Neural-network predictions for real and hypothetical materials.

We ran ML-HSE06 on a (312) slab of Be4Zn2SeS5 (Cm) (from the bulk band edges) and found that its ionization potential is 6.7 eV.